Machine-learning estimates, not calculations

ML-r²SCAN+rVV10 run on PrOI(001) grown on SiB3(100) finished: work of separation = 0.43 J/m²
ML-r²SCAN+rVV10 run on Pd5B2(100) grown on FePt(001) finished: work of separation = 4.46 J/m²
ML-r²SCAN+rVV10 run on Cu3Al(001) grown on BaZrN2(001) (remark: this method failed a lab check: work of separation) finished: work of separation = 1.5 J/m²
ML-r²SCAN+rVV10 run on YB2(10-11) grown on Ta3Al2C(100) finished: work of separation = 3.94 J/m²
ML-r²SCAN+rVV10 run on P63/mmc Mg(10-11) on P63/mmc La(0001) finished: work of separation = 1.61 J/m²
ML-r²SCAN+rVV10 run on As(0001) grown on ScB2(0001) finished: work of separation = 1.84 J/m²
ML-r²SCAN+rVV10 run on HfGe2(010) grown on Nb3Si2(111) finished: work of separation = 3.23 J/m²
ML-r²SCAN+rVV10 run on V(100) grown on CoSn(10-10) finished: work of separation = 3.78 J/m²
ML-r²SCAN+rVV10 run on GaAs(110) grown on LaOS(111) finished: work of separation = 0.5 J/m²
ML-r²SCAN+rVV10 run on NdS(100) grown on CuScO2(11-22) (remark: this method failed a lab check: work of separation) finished: work of separation = 1.74 J/m²
ML-r²SCAN+rVV10 run on AgCl(100) grown on cubic CdSe(100) finished: work of separation = 0.58 J/m²
ML-r²SCAN+rVV10 run on Li(111) grown on CaO2H2(0001) (remark: this method failed a lab check: work of separation) finished: work of separation = 0.61 J/m²